Estimated by a model fitted to DFT

ML-estimated r²SCAN+rVV10 gives TaNi3(100) with a ZrH2(101) overlayer a work of separation of 3.24 J/m2.
ML-estimated r²SCAN+rVV10 predicts that the Ga(010)/polar orthorhombic hafnia-type HfO2(100) interface (remark: this method failed a lab check: a work of adhesion's change between two substrates) has a work of separation of 0.92 J/m2.
ML-estimated r²SCAN+rVV10 predicts that R-3m RbTmO2(10-14) on I-42d SiO2(100) has a work of separation of 1.76 J/m2.
ML-estimated r²SCAN+rVV10 predicts that Pbam Y4C5(110) on Pbca HfO2(010) (remark: this method failed a lab check: work of separation) has a work of separation of 1.93 J/m2.